Estimates, from a fitted model

For each compound: ML-estimated mean atomic volume [Å³]; ML-estimated bulk modulus [gigapascals]; ML-estimated shear modulus [GPa]; ML-estimated highest phonon frequency [wavenumbers]
Pr0.98Sb0.8019As0.0081Te1.21 (P4/nmm) = 30.0, 61, 30.9, 167
Ag1 O5 Si1 V1 (#15) = 11.79, 90, 37.7, 1096
As4 H12 I2 O19 P4 = 13.05, 23, 12.1, 2592
F6 Fe2 Ni1 (#136) = 11.73, 100, 36.3, 526
Ce4 Ge2 O7 S3 = 16.64, 100, 46.8, 636
Cl3 Cu1 Hf2 O2 Ti2 = 16.29, 90, 46.5, 548
H3C2PbCl2O2 = 14.48, 21, 10.6, 3083
SrAgH4 = 12.34, 37, 22.0, 1791
Dy3 Ga1 Pt1 S7 = 20.6, 80, 35.4, 399
B2C3H4O12Rb2 = 11.78, 24, 15.2, 2836
Al1 B1 F10 Se1 = 13.60, 16, 12.4, 1025
Fe3(SeO4)2(OH)5·2H2O (P1) = 9.90, 51, 24.9, 2513
PH5Au0.97Ga0.03C5ClO = 12.98, 12, 5.8, 3431
Ag6 O7 Te2 = 15.22, 45, 12.9, 645
Bi1 Li1 O8 W2 = 12.86, 90, 41.3, 951
C16H8Br8GaS4Li8 (#15) = 17.08, 11, 5.6, 2875
KNa2Bi6BrO10 = 18.55, 36, 19.6, 614
Cr1 Fe1 Ga1 V1 (#225) = 12.95, 150, 76, 297
Bi8Ge5C4S16N8 = 22.1, 28, 15.6, 1460
Bi1 Co2 O10 P2 V1 = 11.69, 100, 52, 1116
B2 Ba1 F2 Mg2 O6 Zn1 = 11.34, 100, 43.4, 1341
Er3 In1 S6 = 22.8, 77, 31.0, 347
Ca2 Cu1 N2 Te1 = 18.03, 70, 40.0, 705
Co0.1Fe2.9O4 = 10.25, 190, 61, 640